These calculated values have been blurred a little, so none is exact.

In the case of a C–P defect pair (CSi–PGe) in zincblende Si₀.₅Ge₀.₅ (long-range-ordered alloy) (remark: C_Si–P_Ge(0) can rearrange into a lower defect; C_Si–P_Ge(-1) can rearrange into a lower defect), the transition level ε(1-/0) measured down from the CBM from approximate HSE06 is about 0.34 eV.
The predicted transition level ε(0/1+) measured down from the CBM for a N–Sc defect pair (NC–ScSi) in 4H-SiC (No. 186) (remark: at or just beyond a band edge in HSE06), using approximate HSE06, is about 3.31 eV.
For the transition level ε(0/1+) measured down from the CBM for an As–Ga defect pair (AsGa–GaAs) in ZB GaAs, the approximate HSE06 value is 1.3 eV.
In approximate HSE06, the transition level ε(1-/0) measured down from the CBM associated with a Ge–Si defect pair (Ge_Si–Siᵢ) in diamond cubic Si is about 0.2 eV.
For an Y–Y defect pair (YZr–YZr) in ZrSiO₄ (No. 141), we find the approximate HSE06 transition level ε(2-/1-) measured down from the CBM to be 5.56 eV.
